Values estimated by a neural network (not calculations).

TcN4H6Se4 [C2/m] / ML-r2SCAN+SOC / CB spin-splitting coefficient α: 0.0000 eV Å
SnSO4 [P21/c, monoclinic] / ML-r2SCAN+SOC / CB spin-splitting coefficient α: 0.0000 eV Å
Ba3SnI8 [I4/mmm] / ML-r2SCAN+SOC / CB spin-splitting coefficient α: 0.0000 eV Å
HgMgBr4 [P-4m2] / ML-r2SCAN+SOC / CB spin-splitting coefficient α: 0.0840 eV Å
Sr2AlPO6 [Fm-3m] / ML-r2SCAN+SOC / CB spin-splitting coefficient α: 0.0000 eV Å
C16H10FNOS [P-1, triclinic] / ML-r2SCAN+SOC / CB spin-splitting coefficient α: 0.0000 eV Å
K2Cd3Te4 [Pnma] / ML-r2SCAN+SOC / CB spin-splitting coefficient α: 0.0000 eV Å
Cu2Cr2Tl6ZrO12 [R3m, rhombohedral] / ML-r2SCAN+SOC / CB spin-splitting coefficient α: 0.1224 eV Å
Sc3LuO8 [Pca21, orthorhombic] / ML-r2SCAN+SOC / CB spin-splitting coefficient α: 0.0707 eV Å
C3H4P3ORbS3 [P-1, triclinic] / ML-r2SCAN+SOC / CB spin-splitting coefficient α: 0.0000 eV Å
Cs2CaAtBr3 [Immm] / ML-r2SCAN+SOC / CB spin-splitting coefficient α: 0.0000 eV Å
TiBi3SbO9 [P21, monoclinic] / ML-r2SCAN+SOC / CB spin-splitting coefficient α: 0.3691 eV Å
CdZnGeO4 [Cmcm, orthorhombic] / ML-r2SCAN+SOC / CB spin-splitting coefficient α: 0.0000 eV Å
PdTeS3 [P-1, triclinic] / ML-r2SCAN+SOC / CB spin-splitting coefficient α: 0.0000 eV Å
ZnKBP2O8 [C2/c, monoclinic] / ML-r2SCAN+SOC / CB spin-splitting coefficient α: 0.0000 eV Å
C12H14Cl2I4O2Ca [P21/c, monoclinic] / ML-r2SCAN+SOC / CB spin-splitting coefficient α: 0.0000 eV Å
K2NaRbBr6 [R3, rhombohedral] / ML-r2SCAN+SOC / CB spin-splitting coefficient α: 0.0665 eV Å
C8H7ClN2 [C2/c] / ML-r2SCAN+SOC / CB spin-splitting coefficient α: 0.0000 eV Å
AgYCl4 [C2/m, monoclinic] / ML-r2SCAN+SOC / CB spin-splitting coefficient α: 0.0000 eV Å
C5H6NO3P [Pna21, orthorhombic] / ML-r2SCAN+SOC / CB spin-splitting coefficient α: 0.0066 eV Å
SrK2As2O7 [I4/mmm, tetragonal] / ML-r2SCAN+SOC / CB spin-splitting coefficient α: 0.0000 eV Å
H2Ti2O3 [Pbcn, orthorhombic] / ML-r2SCAN+SOC / CB spin-splitting coefficient α: 0.0000 eV Å
GaBa3O4F [Pnma, orthorhombic] / ML-r2SCAN+SOC / CB spin-splitting coefficient α: 0.0000 eV Å
Mn2PdSi2O6Cl2 [P21/c, monoclinic] / ML-r2SCAN+SOC / CB spin-splitting coefficient α: 0.0000 eV Å